# Values estimated by a neural network for real and hypothetical materials (not simulated directly)

[ML-r2SCAN+rVV10 with HSE06 band edges] BaF2(111)/CsCuO(010) junction, fit 4: ΔEv (BaF2 relative to CsCuO) = -5.24 eV
[ML-r2SCAN+rVV10 with HSE06 band edges] K2PdCl6(100)/Zn2PN3(100) junction: ΔEv (K2PdCl6 relative to Zn2PN3) = -1.36 eV
[ML-r2SCAN+rVV10 with HSE06 band edges] MoO3(100)/CaTiO3(010) junction: ΔEv (MoO3 relative to CaTiO3) = -1.92 eV
[ML-r2SCAN+rVV10 with HSE06 band edges] Li2PdO2(001)/InOF(011) junction: ΔEv (Li2PdO2 relative to InOF) = 1.98 eV
[ML-r2SCAN+rVV10 with HSE06 band edges] CdTe(110)/Sb2TeSe2(0001) junction: ΔEv (CdTe relative to Sb2TeSe2) = -0.29 eV
[ML-r2SCAN+rVV10 with HSE06 band edges] TiO2(112) (I4_1/amd)/Li2SnF6(10-10) (P-31m) junction, fit 2: ΔEv (TiO2 relative to Li2SnF6) = 2.75 eV
[ML-r2SCAN+rVV10 with HSE06 band edges] cubic ZnS(110)/BiOF(001) junction: ΔEv (ZnS relative to BiOF) = 2.01 eV
[ML-r2SCAN+rVV10 with HSE06 band edges] SnS2(0001)/monoclinic Al2O3(100) junction: ΔEv (SnS2 relative to Al2O3) = 0.55 eV
[ML-r2SCAN+rVV10 with HSE06 band edges] hexagonal MoTe2(0001)/La2Si2O7(011) junction: ΔEv (MoTe2 relative to La2Si2O7) = 0.80 eV
[ML-r2SCAN+rVV10 with HSE06 band edges] BeS(110)/TbVO4(100) junction (remark: 4f levels left out): ΔEv (BeS relative to TbVO4) = 2.49 eV
[ML-r2SCAN+rVV10 with HSE06 band edges] hexagonal GaN(0001)A/Bi2Te2Se(0001) junction: ΔEv (GaN relative to Bi2Te2Se) = -1.86 eV
[ML-r2SCAN+rVV10 with HSE06 band edges] PdF4(010)/InGaP2(001) [zincblende (100)] junction: ΔEv (PdF4 relative to InGaP2) = -1.79 eV
[ML-r2SCAN+rVV10 with HSE06 band edges] Cs2HgO2(110)/Gd2O2Se(0001) (P-3m1) junction (remark: 4f levels left out): ΔEv (Cs2HgO2 relative to Gd2O2Se) = -1.77 eV
[ML-r2SCAN+rVV10 with HSE06 band edges] LiAlSi(100)/La2SiO5(10-1) junction: ΔEv (LiAlSi relative to La2SiO5) = 4.18 eV
[ML-r2SCAN+rVV10 with HSE06 band edges] PrN(100)/cubic B(100) junction (remark: 4f levels left out): ΔEv (PrN relative to B) = -0.30 eV
[ML-r2SCAN+rVV10 with HSE06 band edges] BaSnO3(100)/Ag3AsS4(010) junction: ΔEv (BaSnO3 relative to Ag3AsS4) = -1.01 eV
[ML-r2SCAN+rVV10 with HSE06 band edges] BaO(100)/BaZrO3(110) junction, fit 2: ΔEv (BaO relative to BaZrO3) = 1.78 eV
[ML-r2SCAN+rVV10 with HSE06 band edges] LiCl(100)/BaF2(110) junction: ΔEv (LiCl relative to BaF2) = 2.11 eV
[ML-r2SCAN+rVV10 with HSE06 band edges] Li2S(111)/rhombohedral GeTe(11-20) junction: ΔEv (Li2S relative to GeTe) = -0.88 eV
[ML-r2SCAN+rVV10 with HSE06 band edges] YNiBi(110)/InSb(110) junction: ΔEv (YNiBi relative to InSb) = 0.56 eV
[ML-r2SCAN+rVV10 with HSE06 band edges] Pnma BaI2(001) on R-3m RbHoO2(10-11), fit 4 (remark: 4f levels left out): ΔEv (BaI2 relative to RbHoO2) = 0.45 eV
[ML-r2SCAN+rVV10 with HSE06 band edges] K2S(111)/InP(111)B junction: ΔEv (K2S relative to InP) = -1.09 eV
[ML-r2SCAN+rVV10 with HSE06 band edges] Fm-3m Mg2Si(110) on I-42m Cu2WS4(001), fit 2: ΔEv (Mg2Si relative to Cu2WS4) = 1.72 eV
[ML-r2SCAN+rVV10 with HSE06 band edges] SrH2(001)/SiGe(110) junction: ΔEv (SrH2 relative to SiGe) = -2.43 eV